Estimates, from a fitted model

ML-estimated E_g [eV]:
AgGa0.52In0.48Te2 = 1.13
MnOsO4 = 0.86
RbB5PbO9 = 3.13
InP0.8N0.2 = 0.89
CsSnI5 = 1.71
RbSmSnSe4 = 1.89
Al0.92Y0.08N = 5.21
Li2ZnSiS4 = 3.96
Ag2Te2GeSe = 0.48
Ca0.08Zn0.92O = 3.29
K3CeP2Se0.01S7.99 = 2.58
CsTe2N6 = 2.67
Ca2NiReO6 = 0.58
SrLu2S4 = 2.97
Al2In4GeTe7 = 0.81
In0.2Ga0.8Sb = 0.54